Rough figures, taken from calculations and perturbed at random.

The table lists the approximate r2SCAN+rVV10 with HSE06 band edges electron barrier from the lower sheet into the upper for 1L-LaOCl/1L-WSTe as about 0.8 eV.
Using approximate DFT-HSE06, we find that the transition level below conduction band (+2/+1) for a defect pair of a N substitutional on O and the O vacancy (N<sub>O</sub>–V<sub>O</sub>) in HfSiO<sub>4</sub> (I4<sub>1</sub>/amd, #141) is about 5.15 eV.
Modelling the chlorine interstitial defect at the interface formed by Si<sub>0.5</sub>Ge<sub>0.5</sub> on the (001) face of germanium (at a coverage of 1.55 × 10¹⁴ atoms cm⁻²) (remark: the alloy is an ordered stand-in) with approximate DFT-HSE06, one finds that the energy relative to the main interface site (as an interstitial, in the interior of Ge) is 0.21 eV.
For diffusion of the As<sub>N</sub>-V<sub>N</sub> complex in hexagonal BN (P6<sub>3</sub>/mmc, #194, +1 charge state), the upper bound on the migration barrier (in all three dimensions) at the approximate DFT-r2SCAN level of theory is about 5.17 eV.
Entry for a defect pair of a Ti substitutional on Si and interstitial C (Ti<sub>Si</sub>–C<sub>i</sub>) in 4H-SiC (P6<sub>3</sub>mc, #186): approximate DFT-HSE06 transition level above valence band (+2/0) = 1.10 eV.
Entry for a defect pair of a C substitutional on Si and a Zr substitutional on Si (C<sub>Si</sub>–Zr<sub>Si</sub>) in low quartz (SiO<sub>2</sub>) (remark: C_Si–Zr_Si(-2) has rearranged away from the named sites; the host may rearrange around C_Si–Zr_Si(-2)): approximate DFT-HSE06 transition level above valence band (-1/-2) = 6.89 eV.
With the approximate DFT-r2SCAN functional, the metastable transition level above valence band (+3/+2) for a defect pair of a C substitutional on O and a C substitutional on O (C<sub>O</sub>–C<sub>O</sub>) in polar orthorhombic HfO<sub>2</sub> (Pca2<sub>1</sub>, #29) (remark: a level of C_O–C_O may be missing) works out to 0.69 eV.
Here the electron barrier from the lower sheet into the upper for PbO on SnS2 (remark: unreliable, as it has next to no gap) is given by approximate r2SCAN+rVV10 with HSE06 band edges as 2.8 eV.
We consider Nb on Ti's site next to a vacancy of Ti in tetragonal SrTiO3 (I4/mcm) (remark: sensitive to the host's soft mode; the perfect host can distort, which the reference lacks; the host may rearrange around Nb_Ti–v_Ti(0); Nb_Ti–v_Ti can rearrange into a lower defect; the host may rearrange around v_Ti(0); v_Ti can rearrange into a lower defect), for which the approximate DFT-HSE06 binding energy (positive if they attract) (between neutral defects) is about 2.25 eV.
Note on H in the Al matrix (T = 800 K): segregation energy at the deepest site with approximate DFT-r2SCAN is about -0.6 eV.
What does approximate DFT-HSE06 give for the transition level above valence band (-1/-2) of a defect pair of an Y substitutional on Ti and an Y substitutional on Ti (Y<sub>Ti</sub>–Y<sub>Ti</sub>) in anatase TiO<sub>2</sub>? about 0.7 eV.
This section concerns N on O's site next to Zn on In's site in bixbyite In2O3 (Ia-3), whose transition level above valence band (+2/+1) in approximate PBE0 is 2.48 eV.
The approximate r2SCAN (VASP, on a learned potential's structure, coarse mesh) prediction for the segregation energy per defect of a Σ17(334) grain boundary in W with Cl in hole 1 and Cl in hole 3 and its tight atom taken out is -3.3 eV.
For a system consisting of a Nb<sub>2</sub>AlC contact on AlGaN<sub>2</sub>(000-1) (remark: this method failed its lab check), the approximate r2SCAN with HSE06 band edges electron barrier is about 1.31 eV.
